Estimates, from a fitted model

Table. ML-estimated heat of formation [eV/atom].
EuRe2 | -0.03
CeTiO4 | -3.55
Li2BaF4 | -3.65
K2PtI4 | -1.06
SBr2F6 | -1.29
Rb2RuBr6 | -1.19
Ga4C3 | 0.16
CaBe13 | -0.07